ML estimates for possibly hypothetical materials (not calculations)

[an ML model of a learned potential] SiHfYTiOx glass (Si:Hf:Y:Ti = 37:34:21:8): density = 4.5 g/cm³
[ML-HSE06 hybrid DFT] Rb2ZnI4 (Pnma): predicted band gap = 4.3 eV
[ML-HSE06 hybrid DFT] monoclinic Sr5InSe6 (#12): predicted band gap = 0.3 eV
[ML-r2SCAN on a learned potential's paths] monoclinic CuAsO4 (#12), copper vacancy migration, ion charge: 3, path: the easiest: migration barrier = 1.8 eV